Machine-learning estimates, not calculations

With surrogate HSE06 hybrid DFT, we obtain for a pair made of a vacant Hf site and a vacant Hf site in hafnon (HfSiO4) (remark: shallow levels aren't counted) a transition level (2-/4-) below E_c of 4.88 eV.
Calculations on a pair made of As on the B site and Zn replacing B in cubic BAs (#216) with surrogate HSE06 hybrid DFT (remark: shallow levels aren't counted) yield an acceptor level (0/1-) above E_v of 1.66 eV.
Calculations on Be on Ti's site next to N on O's site in anatase TiO2 (I41/amd) with estimated HSE06 hybrid DFT (remark: shallow levels aren't counted) yield a transition level (5+/3+) above E_v of 1.68 eV.
With ML-predicted HSE06 hybrid DFT, we obtain for a pair made of P replacing Ga and Y replacing Ga in GaN (remark: shallow levels aren't counted) a transition level (2+/0) above E_v of 2.89 eV.
Calculations on migration of the Mn_Zn–Va_Zn pair in ZnO (neutral charge state) with ML-estimated r2SCAN meta-GGA yield a migration barrier of 1.3 eV.
Calculations on a pair made of Fe replacing Ge and Ga replacing Ge in tetragonal GeO2 with ML-HSE06 hybrid DFT yield an E_b for E_F at the CBM (positive if bound) of -0.44 eV.
With surrogate HSE06 hybrid DFT, we obtain for a pair made of Ge replacing Al and Nb replacing Al in AlN (remark: shallow levels aren't counted) a double acceptor level (1-/2-) above E_v of 5.46 eV.
With surrogate HSE06 hybrid DFT, we obtain for a pair made of Co in an interstitial position and H in an interstitial position in 2H-WSe2 an E_b for (Co_i-H_i)²⁺ formed from Co_i¹⁺ + H_i¹⁺ (positive if bound) of -0.31 eV.
With ML-predicted HSE06 hybrid DFT, we obtain for a pair made of Se replacing O and Sn replacing Si in alpha-quartz SiO2 an E_b for E_F at the VBM (positive if bound) of 2.22 eV.
Calculations on Cl on Te's site next to interstitial F in ZnTe (F-43m) with estimated HSE06 hybrid DFT yield an E_b for E_F at the VBM (positive if bound) of 0.44 eV.
With ML-estimated HSE06 hybrid DFT, we obtain for a pair made of Ge replacing Si and O replacing Si in 4H-SiC (remark: shallow levels aren't counted) a donor level (1+/0) above E_v of 1.16 eV.
Calculations on B_i migration in monoclinic HfO2 (1+ charge state) with ML-HSE06 hybrid DFT yield a migration barrier of 1.52 eV.
Calculations on a pair made of I replacing Te and Sn replacing Cd in CdTe with estimated HSE06 hybrid DFT yield an E_b for E_F at the CBM (positive if bound) of 0.41 eV.
Calculations on Pd_i migration in GaAs (neutral charge state) with ML-estimated HSE06 hybrid DFT yield a migration barrier of 0.31 eV.
With ML-estimated HSE06 hybrid DFT, we obtain for C on N's site next to Na on Si's site in beta-Si3N4 (P63/m) an E_b for (C_N-Na_Si)³⁺ formed from C_N¹⁺ + Na_Si¹⁺ + h⁺ (positive if bound) of 3.17 eV.
Calculations on a pair made of Fe replacing Zr and Ge replacing Zr in m-ZrO2 with ML-predicted HSE06 hybrid DFT yield an E_b for (Fe_Zr-Ge_Zr)¹⁻ formed from Fe_Zr¹⁻ + Ge_Zr⁰ (positive if bound) of 0.13 eV.
With estimated HSE06 hybrid DFT, we obtain for a pair made of Si replacing Al and Ti replacing Al in θ-Al2O3 (remark: shallow levels aren't counted) a double donor level (2+/1+) above E_v of 3.09 eV.
With ML-predicted HSE06 hybrid DFT, we obtain for a pair made of a vacant Al site and K in an interstitial position in AlAs (remark: shallow levels aren't counted) a donor level (1+/0) above E_v of 0.27 eV.
With ML-predicted HSE06 hybrid DFT, we obtain for a pair made of Mo replacing B and O replacing N in c-BN (remark: shallow levels aren't counted) a double acceptor level (1-/2-) above E_v of 5.22 eV.
With ML-r2SCAN meta-GGA, we obtain for O_i migration in GaP (2- charge state) a migration barrier of 1.82 eV.
Calculations on interstitial C next to interstitial Ni in diamond cubic Si (Fd-3m) with ML-HSE06 hybrid DFT (remark: shallow levels aren't counted) yield a donor level (1+/0) above E_v of 0.18 eV.
Calculations on a pair made of a substitutional Ti impurity and F in an interstitial position in Ge with ML-estimated HSE06 hybrid DFT (remark: shallow levels aren't counted) yield a transition level (1+/1-) below E_c of 0.56 eV.
Calculations on a pair made of F replacing O and Ga replacing O in hexagonal La2O3 with ML-estimated HSE06 hybrid DFT yield an E_b for (F_O-Ga_O)¹⁻ formed from F_O¹⁺ + Ga_O²⁻ (positive if bound) of 0.61 eV.
With estimated HSE06 hybrid DFT, we obtain for C on O's site next to I on O's site in β-Ga2O3 (C2/m) an E_b for E_F at the CBM (positive if bound) of 1.37 eV.